Estimated by a model fitted to DFT

ML-estimated HSE06 predicts that the F_O-W_Al complex in rhombohedral LaAlO3 has a binding energy (attraction positive) for F_O(+1) + W_Al(+1) → F_O–W_Al(+2) of -0.06 eV.